## monoclinic tantalum(IV) bromide (C2/m)
ML-r2SCAN and r2SCAN+rVV10 results
total (electronic + ionic) dielectric constant: 7.6

## orthorhombic LiTb4CuO8 (Cmmm)
ML-DFT (r2SCAN) results
total (electronic + ionic) dielectric constant: 21.3

## BiInS3 (Pnma)
ML-r2SCAN and r2SCAN+rVV10 results
total (electronic + ionic) dielectric constant: 29.5

## monoclinic Zn2Hg2TeSe3 (C2)
ML-HSEsol results
total (electronic + ionic) dielectric constant: 14.5

## orthorhombic RaLaAlO4 (P212121)
ML-DFT (r2SCAN) results
total (electronic + ionic) dielectric constant: 20.2

## Ba6Cr5B4Pb4N6O40 (P-421m)
ML-r2SCAN and HSE06 results
total (electronic + ionic) dielectric constant: 12.3

## triclinic Ca9Ge6P8C4 (P1)
ML-DFT (r2SCAN) results
total (electronic + ionic) dielectric constant: 17.8

## TlCoScF6 (R-3)
ML-DFT (r2SCAN) results
total (electronic + ionic) dielectric constant: 10.4

## tetragonal K6(SeO5)(SeO4) (P41212)
ML-r2SCAN, with HSE06's ε∞ results
total (electronic + ionic) dielectric constant: 6.43

## MgTi2O5 (Cmcm)
ML-DFT (r2SCAN) results
total (electronic + ionic) dielectric constant: 21.5

## Cu2Nb2O7 (Pbam)
ML-PBEsol+U results
total (electronic + ionic) dielectric constant: 32.8

## Au2BiH4 (P21/c)
ML-r2SCAN+U and HSE06 results
total (electronic + ionic) dielectric constant: 18.5